Machine-learning estimates, not calculations

We ran ML-estimated r2SCAN+rVV10 on zinc-blende BeTe(111)B with a cubic Rb₂O(111) overlayer and found that its work of separation per unit area is 1.21 J/m^2.
We ran ML-estimated r2SCAN+rVV10 on hexagonal Ti(101̄1) with an orthorhombic YSi(111) overlayer and found that its work of separation per unit area is 3.16 J/m^2.
When hexagonal Sc₅Si₃(0001) with a trigonal Ti₂O(0001) overlayer is calculated with ML-estimated r2SCAN+rVV10, the work of separation per unit area is 3.63 J/m^2.
We ran ML-estimated r2SCAN+rVV10 on rhombohedral RbDyO₂(101̄4) with a rhombohedral LaSb₅O₁₂(101̄4) overlayer and found that its work of separation per unit area is 1.04 J/m^2.
We ran ML-estimated r2SCAN+rVV10 on the Sr(111)/MoN(0001) interface (remark: this method has passed no lab check, and failed one on pairs that react) and found that its interface separation energy is 2.76 J/m^2.
When cubic V₃Si(110) with a rhombohedral Bi(011̄2) overlayer is calculated with ML-estimated r2SCAN+rVV10, the work of separation per unit area is 2.98 J/m^2.
We ran ML-estimated r2SCAN+rVV10 on rhombohedral CuFeO₂(011̄2) with a marcasite-type CuSe₂(101) overlayer (remark: this method failed a lab check: work of separation) and found that its work of separation per unit area is 0.73 J/m^2.
When cubic LaN(100) with a hexagonal ScB₂(112̄0) overlayer is calculated with ML-estimated r2SCAN+rVV10 (remark: this method failed a lab check: work of separation), the work of separation per unit area is 1.43 J/m^2.
We ran ML-estimated r2SCAN+rVV10 on Cmcm HfTe5(021) on R-3c InF3(01-12) (remark: this method failed a lab check: work of separation) and found that its work of separation per unit area is 0.4 J/m^2.
When P-3m1 MgCl2(0001) on I4/mmm Pr2O2Te(101) is calculated with ML-estimated r2SCAN+rVV10, the work of separation per unit area is 0.23 J/m^2.
When cubic SiGe(110) with a cubic MgPd(100) overlayer is calculated with ML-estimated r2SCAN+rVV10 (remark: this method failed a lab check: work of separation), the work of separation per unit area is 2.71 J/m^2.
When tetragonal SnO₂(101) with an orthorhombic PtSi(100) overlayer is calculated with ML-estimated r2SCAN+rVV10 (remark: this method failed a lab check: work of separation), the work of separation per unit area is 1.96 J/m^2.
When trigonal Ta₂C(011̄1) with a fcc Pt(100) overlayer is calculated with ML-estimated r2SCAN+rVV10, the work of separation per unit area is 5.18 J/m^2.
When C2221 Y3TaO7(010) on F-43m BN(100) is calculated with ML-estimated r2SCAN+rVV10, the work of separation per unit area is 2.8 J/m^2.
When hexagonal Y₅Ge₃(101̄0) with a tetragonal Nb₃B₂(110) overlayer is calculated with ML-estimated r2SCAN+rVV10, the work of separation per unit area is 3.91 J/m^2.
We ran ML-estimated r2SCAN+rVV10 on the AgMg(110)/YB₂(101̄1) interface (remark: this method has passed no lab check, and failed one on pairs that react) and found that its interface separation energy is 1.87 J/m^2.